Machine-learning estimates, not calculations

compound  space group  case  method  remark  result
HfO2  Pca21  interstitial hydrogen next to a N_i interstitial  surrogate HSE06  shallow levels aren't counted  ε(+2/0) referenced to the valence band edge 2.27 eV
alpha-quartz SiO2  P3221  single Li atom replacing Si next to a single Li interstitial  surrogate HSE06  shallow levels aren't counted  transition level for +2/+1 relative to the VBM 0.35 eV
monoclinic ZrO2  P21/c  first-neighbour pair formed by S at a site normally held by O and a single Na interstitial  ML-predicted HSE06  shallow levels aren't counted  ε(0/-1) − E_V 5.03 eV
β-Ga2O3  -  nearest-neighbor pair of substitutional rhenium on the gallium sublattice and molybdenum in place of one gallium atom  ML-HSE06  shallow levels aren't counted  +3/+2 charge-state transition energy above the VBM 2.04 eV
corundum (Al2O3)  -  Ge_Al-Ta_Al complex  ML-predicted HSE06  shallow levels aren't counted  -2/-3 charge-state transition energy above the VBM 7.58 eV
4H-SiC  -  Mg_Si-Si_C complex  ML-predicted HSE06  shallow levels aren't counted  transition level above valence band (+3/+2) 0.17 eV
molybdenite (MoS2)  P63/mmc  nearest-neighbor pair of a Ta_Mo substitution and a Mg atom occupying a Mo site  estimated HSE06  shallow levels aren't counted  energy of the -2/-3 transition above the valence band top 1.18 eV